Estimated by a model fitted to DFT

We ran surrogate r2SCAN+rVV10 on P6₃/mmc MnSb (101̄0) on Pnnm InS (010) (remark: this method failed a lab check: work of separation) and found that its work of separation is 1.12 J/m². When P6₃/mmc AuSn (101̄0) on Fm3̄m Th (111) is calculated with surrogate r2SCAN+rVV10, the work of separation is 2.43 J/m². When R3̄m KPrTe₂ (101̄4) on Pn3̄m SiC₂N₄ (100) is calculated with surrogate r2SCAN+rVV10, the work of separation is 0.67 J/m². When Fdd2 Y₃Ge₅ (010) on P6₃/mcm Ti₅Si₃ (101̄1) is calculated with surrogate r2SCAN+rVV10, the work of separation is 2.68 J/m². When Fm3̄m Mg₂Si (111) on Cmc2₁ Cs₂S₃ (110) is calculated with surrogate r2SCAN+rVV10, the work of separation is 0.33 J/m². When Pm3̄m BaNbO₃ (100) on Cmcm YGe₃ (001) is calculated with surrogate r2SCAN+rVV10, the work of separation is 1.58 J/m². We ran surrogate r2SCAN+rVV10 on P42/mnm TaO2(100) on Pnma Ir3Si4(100) and found that its work of separation is 1.62 J/m². When P6₃/mmc PtSb (101̄0) on P6/mmm YB₂ (112̄0) is calculated with surrogate r2SCAN+rVV10, the work of separation is 2.02 J/m². We ran surrogate r2SCAN+rVV10 on C2/m Ni₃Sn₄ (001) on Fm3̄m Yb (110) and found that its work of separation is 2.04 J/m². When P4₁2₁2 Ti₅Si₄ (001) on P4/nmm TaMoN (001) is calculated with surrogate r2SCAN+rVV10, the work of separation is 2.4 J/m². We ran surrogate r2SCAN+rVV10 on Im-3m Nb(111) on P6/mmm TaB2(0001) and found that its work of separation is 5.62 J/m². When Fd3̄m LaMg₂ (111) on Pm3̄m Sc₃InN (111) is calculated with surrogate r2SCAN+rVV10, the work of separation is 2.3 J/m². We ran surrogate r2SCAN+rVV10 on Cmcm LaRh (010) on Pm3̄m ThTe (110) and found that its work of separation is 1.41 J/m². When Nb (110) bonded to GeO₂ (0001) (quartz structure) is calculated with surrogate r2SCAN+rVV10 (remark: this method failed a lab check: a work of adhesion's change between two substrates), the work of separation is 2.06 J/m². We ran surrogate r2SCAN+rVV10 on P6₃/mmc Hf (101̄0) on Fm3̄m PbTe (100) (remark: this method failed a lab check: work of separation) and found that its work of separation is 2.23 J/m². When Pm3̄m Cu₃Au (100) on F4̄3m InP (100) is calculated with surrogate r2SCAN+rVV10 (remark: this method failed a lab check: work of separation), the work of separation is 2.62 J/m². We ran surrogate r2SCAN+rVV10 on Fm3̄m TiN (100) on Fm3̄m ThN (100) and found that its work of separation is 1.44 J/m². We ran surrogate r2SCAN+rVV10 on Pm-3m NdZn(110) on P-3m1 SiTe2(0001) and found that its work of separation is 1.96 J/m². We ran surrogate r2SCAN+rVV10 on P2₁/m MoTe₂ (001) on I4/mcm Fe₂B (001) and found that its work of separation is 1.59 J/m². When R3̄m RbHoO₂ (101̄4) on I4₁/amd ThSiO₄ (110) is calculated with surrogate r2SCAN+rVV10, the work of separation is 0.88 J/m². When R3̄m MoB₂ (011̄2) on Fm3̄m NbN (100) is calculated with surrogate r2SCAN+rVV10, the work of separation is 2.92 J/m². When P6/mmm LaGa₂ (0001) on R3̄m CaUO₄ (011̄2) is calculated with surrogate r2SCAN+rVV10 (remark: this method failed a lab check: work of separation), the work of separation is 2.56 J/m². We ran surrogate r2SCAN+rVV10 on I4/mmm In (101) on Fddd TiGe₂ (001) and found that its work of separation is 1.41 J/m². We ran surrogate r2SCAN+rVV10 on P3̄m1 Ag₂BaS₂ (0001) on R3̄ NiTiO₃ (0001) and found that its work of separation is 1.16 J/m².